formula & symmetry & case & functional & remark & result \\
\hline
Lu2Te3 & Fddd & (001) surface & an ML model of the study of adsorption in HSE06 (starting from r2SCAN's structures) & - & ΔE$_{ads}$(CO) at the HSE06 level -0.61 eV \\
Hg$_2$Ga$_8$TeAs$_8$S & Fmmm, No. 69 & (111) facet, from the bulk band edges & ML-r2SCAN meta-GGA & - & ionization potential 5.01 eV \\
YbLi$_2$BF$_8$ & P4bm, No. 100 & - & ML-r2SCAN meta-GGA & - & bulk modulus K 63 GPa \\
Sr$_2$RaF$_6$ & Fm$\bar{3}$m, No. 225 & (111) facet & ML-r2SCAN meta-GGA & - & surface energy γ 0.35 J m-2 \\
Ag$_2$PtPd$_2$ & R$\bar{3}$m, No. 166 & (10$\bar{1}$10) facet & ML-r2SCAN meta-GGA & - & workfunction 4.91 eV \\
KTaO$_3$–Y$_x$Bi$_{1-x}$ScO$_3$ (x = 0.5) heterointerface on SrTiO$_3$(001) & - & - & an ML model of a dielectric-dependent hybrid with spin–orbit coupling & this method failed a lab check & CBM of Y$_{0.5}$Bi$_{0.5}$ScO$_3$ relative to KTaO$_3$ 1.51 eV \\
Zn$_2$NBr & Pna2$_1$, No. 33 & (100) facet & ML-r2SCAN meta-GGA & - & surface energy γ 0.63 J m-2 \\
Cu2MgSiSe3S & Cm & Ga on Si's site & ML-r2SCAN with HSE06 band edges & further charges may be stable & (-/0) thermodynamic transition level above the valence band edge 0.12 eV \\
amorphous Si45Ta32Al23 oxynitride with 7% N & - & - & an ML model of a learned potential & - & mass per unit volume 4.04 g/cm³ \\
RbNbO3 & I41 & - & ML-r2SCAN meta-GGA & - & G-modulus 23.3 GPa \\
CuPd(110) on LiNbO3(11−20) (lithium niobate structure) & - & - & ML-r2SCAN+rVV10 & this method failed a lab check & work of separation 1.05 J m-2 \\
CaH2Ta2O7 & C2/c & interstitial Ca, in the growth that favours it most & ML-r2SCAN with HSE06 band edges & further charges may be stable & defect formation energy with E$_F$ halfway between the VBM and CBM 1.06 eV \\
VMg$_2$N$_3$ & Cmc2$_1$, No. 36 & Co at the Mg position & ML-r2SCAN with HSE06 band edges & further charges may be stable & (-/0) thermodynamic transition level above the valence band edge 2.90 eV \\
Rh(111) on Mg-ended KMgF3(001) (cubic perovskite structure) & - & - & ML-r2SCAN+rVV10 with HSE06 band edges & - & n-type barrier height 4.98 eV \\
Ge-Ti-W-O glass (cation ratio Ge:Ti:W = 51:36:13) & - & - & ML-r2SCAN meta-GGA & a learned potential made the glass & static dielectric constant ε$_0$ 10.0 \\
Ga$_3$YCaO$_7$ & Cmm2, No. 35 & (111) facet, from the bulk band edges & ML-r2SCAN meta-GGA & - & ionization potential 6.86 eV \\
Pd$_2$Ge on top of GaN(10$\bar{1}$0) & - & - & ML-r2SCAN meta-GGA & - & γ$_{int}$ 1.85 J m-2 \\
Al$_6$Ga$_2$Nb & C2/m, No. 12 & - & ML-r2SCAN meta-GGA & - & estimated E$_g$ 0.00 eV \\
Sn(100) on an orthorhombic perovskite-structured CaTiO$_3$(001) substrate & - & - & ML-r2SCAN+rVV10 with HSE06 band edges & - & n-type barrier height 0.19 eV \\
dolomite-type BaSnB$_2$O$_6$ & - & (10$\bar{1}$4) facet & an ML model of the study of adsorption in HSE06 (starting from r2SCAN's structures) & - & ΔE$_{ads}$(OH) at the HSE06 level 1.73 eV \\
Li$_3$RbSb & Fd$\bar{3}$m, No. 227 & - & ML-HSE06 hybrid DFT & - & estimated E$_g$ 0.00 eV \\
AuCs & Fm$\bar{3}$m, No. 225 & - & ML-r2SCANh & - & high-frequency dielectric constant 3.55 \\
amorphous Al70Zn17Sr13 oxide & - & - & ML-r2SCAN with HSE06's shift & a learned potential made the glass; this method failed a lab check & estimated optical gap E$_{opt}$ from Tauc extrapolation 4.50 eV \\
Al$_2$SrBa$_2$P$_4$ & C2/m, No. 12 & - & ML-r2SCAN+rVV10 & - & electron effective mass m* 0.36 mₑ \\